These calculated values have been blurred a little, so none is exact

1. monoclinic HfO2 (P21/c), N on O's site next to interstitial Cu: approximate HSE06 transition level above valence band (+4/+2) 1.28 eV
2. alpha-Al2O3 (R-3c), C on O's site next to Ge on Al's site: approximate HSE06 (remark: C_O–Ge_Al(+7) can rearrange into a lower defect; C_O–Ge_Al(+7) is lower with its parts further apart; C_O–Ge_Al(+7) may not be converged; the host may rearrange around C_O–Ge_Al(+7); C_O(+6) may not be converged) binding energy (positive if they attract) (Fermi level at the valence band's top) -2.97 eV